Output of a DFT surrogate for materials that may not exist.

Calculations on the Zn-Pd compound ZnPd3 (P4/mmm, tetragonal) with ML-DFT (r2SCAN) yield an imaginary part of the dielectric function at 633 nm of 18.4.